# Output of a DFT surrogate for materials that may not exist (not calculations)

| Crystal | Symmetry | Case | Functional | Remark | Result |
|---|---|---|---|---|---|
| PaMo₆S₈ | R-3 | (11-20) surface plane | ML-r²SCAN+rVV10 | - | surface formation energy 0.90 J m⁻² |
| Cu₃Au (111) in contact with Sb₂O₃ (100) | - | - | ML-r²SCAN+rVV10 | this method failed a lab check | interfacial work of separation 0.48 J m⁻² |
| Ca₃C₃S | P1 | B incorporated on the C sublattice (B_C), optimal growth conditions for forming the defect | ML-r²SCAN with HSE06 band edges | further charges may be stable | formation energy with the Fermi level at midgap 0.56 eV |
| Fr₂Mo₉Se₈S₁₂ | Cc | - | ML-r²SCAN+rVV10 | - | predicted E_gap 1.33 eV |
| TiMo₃ | Immm | (112) surface plane | ML-r2SCAN meta-GGA | - | surface formation energy 2.85 J m⁻² |
| BaCu2SnSe4 | Ama2 | La on Ba's site | ML-HSE06 hybrid DFT | further charges may be stable | (1+/0) charge transition level above the VBM 1.45 eV |
| MoPt₂Si₃/AlN (10-10) stack | - | - | ML-r2SCAN meta-GGA | - | interface energy E_int 1.80 J m⁻² |
| Mo (110) in contact with SrHfO₃ (001) | - | - | ML-r²SCAN+rVV10 | this method failed a lab check | interfacial work of separation 1.94 J m⁻² |
| ordered Sc₀.₅Al₀.₅N | Pmc2₁ | Si incorporated on the N sublattice (Si_N) | ML-r²SCAN with HSE06 band edges | further charges may be stable | (1+/0) charge transition level above the VBM 1.86 eV |
| crystalline TaNiN₂ deposited on ZrO₂, with 4.5 interfacial O atoms per nm² | - | - | ML-r2SCAN meta-GGA | a learned potential made the glass | W_sep (unrelaxed) 4.12 J m⁻² |
| Cs₂Nb₃Br₉ | C2/m | - | ML-r²SCAN+rVV10 | - | CBM effective mass 11.8 m_e |
| MgBaS2 | R-3m | - | ML-r2SCAN meta-GGA | without LO-TO splitting | highest-frequency Γ mode without LO–TO splitting 304 1/cm |
| Ba₈YCu₅Sb₂O₂₁ | P4/mmm | (221) surface plane | ML-r2SCAN meta-GGA | - | surface formation energy 0.97 J m⁻² |
| Fm-3m NaF(100) on P63/mmc BaAgP(0001) | - | - | ML-r²SCAN+rVV10 with HSE06 band edges | - | valence band offset of NaF with respect to BaAgP -6.95 eV |
| Rb₂Al₂Te₄Pt₃ | C2/m | - | ML-r²SCAN and r²SCAN+rVV10 | - | ε(0) 11.9 |
| Se₅As₄P₄ | C2/m | (110) surface plane, from the bulk band edges | ML-HSE06 hybrid DFT | - | IP 5.42 eV |
| CrAs₆RhO₁₈ | Fddd | - | ML-r2SCAN meta-GGA | - | predicted E_gap 0.72 eV |
| C₉H₁₃NO₃ | P2₁ | (11-1) surface plane | ML-r2SCAN meta-GGA | - | IP 5.76 eV |
| ThSe₂Br₂ (2L) | - | - | ML-r²SCAN+rVV10 | this method failed a lab check | work of adhesion 0.217 J m⁻² |
| Pt host with Ga solute at T = 500 K | - | - | ML-r2SCAN meta-GGA | - | intergranular segregation free energy -0.11 eV |
| amorphous La57As32Sc11 oxide | - | - | ML-HSE06 hybrid DFT | a learned potential made the glass | predicted bandgap energy with band tails included 5.02 eV |
| TiIr₃/AlGaAs₂ (110) stack | - | - | ML-r2SCAN meta-GGA | - | interface energy E_int 0.78 J m⁻² |
| LaTi₃O₇ | P2₁/m | - | ML-r²SCAN+U+rVV10 | - | compression modulus 167 GPa |
| Ni₃Sb/Ge (100) stack | - | - | ML-r2SCAN meta-GGA | - | interface energy E_int 0.47 J m⁻² |